amorphous Bi₃₅Sn₉Te₃₂S₂₄ | ML-r2SCAN (remark: a learned potential made the glass) | static k value: 35.5
Fe₅Ge₃ in P6₃/mcm | ML-r2SCAN | average linear thermal expansivity at room temperature: 15.0 ppm/K
Ge₄Zn in Ccce | ML-r2SCAN | formation energy per atom: 0.13 eV/atom
Pnma PrScO3(101) on Fm-3m SrSe(100) | ML-r2SCAN+rVV10 (remark: this method failed a lab check) | ideal work of separation: 1.03 J/m²
β-In₀.₅Al₁.₅O₃/β-Ga₁.₇₅In₀.₂₅O₃ grown on β-Al₀.₅Ga₁.₅O₃(001) | an ML model of a dielectric-dependent hybrid + SOC (remark: this method failed a lab check) | valence band offset of β-Al₁.₅In₀.₅O₃ with respect to β-In₀.₂₅Ga₁.₇₅O₃: -0.26 eV
amorphous SiO₂/HfO₂ gate stack with 75% Dy–25% Li oxide dipole layer | ML-r2SCAN (remark: a learned potential made the glass; this method failed a lab check; the HfO2 is largely crystalline) | threshold-voltage change (ΔVTH): -0.568 V
Ag₅Ba₂LaS₆ in C2/m, barium-on-lanthanum antisite (Ba_La) | ML-r2SCAN with HSE06 band edges (remark: further charges may be stable) | (-1/0) defect level above the top of the valence band: 0.07 eV
AlAsS₃Zn₃ in R3m, (10-14) face, from the bulk band edges | ML-r2SCAN | VBM depth below vacuum: 5.71 eV